Estimates, from a fitted model

# ML-estimated bulk modulus B [GPa]; ML-estimated volume per atom [Å³]; ML-estimated enthalpy of formation [eV/atom]; ML-estimated Debye characteristic temperature [K]
NaMgCa2H7 [No. 227] is 42.6 11.74 -0.45 579
Ti0.75V0.25 is 106 16.57 -0.01 284
ZrTe2O8 is 128 12.31 -1.79 489
BSe is 41.0 16.40 -0.39 341
CaYbSi4N7 is 181 11.22 -1.53 693
AlO is 127 12.22 -2.82 656
Au0.51Pd0.49Te2 is 52 25.8 -0.17 185
TiCoAu is 177 14.47 -0.36 323
As2Pd3S8 is 18.3 22.2 -0.27 186
Sc2Se3 is 56 23.9 -1.91 297
Fe4Sb7.04Al4.96 is 72 20.5 -0.19 300
Cu5Mg3O8 is 107 9.82 -1.61 477
SmCuO3 is 164 11.27 -2.27 431
Sr(HO)2 is 31.8 11.96 -2.01 337
SBr6 [Pnma] is 8.6 32.3 -0.09 116
Zn0.48Cu0.48Ni0.03Pb0.01CO3 is 106 9.72 -1.48 481
FBr is 9.6 21.9 -0.58 144
SrIn is 28.6 33.9 -0.50 189
ZnNi(CO3)2 is 130 9.26 -1.59 565
Ba2CaGe2O7 is 81 16.41 -2.78 362
BaDyO3 [No. 167] is 115 16.21 -3.33 344
SnNb2N is 188 15.16 -0.72 338
Sc2C3 is 161 11.39 -0.47 733
SnS5 is 14.9 25.0 -0.22 197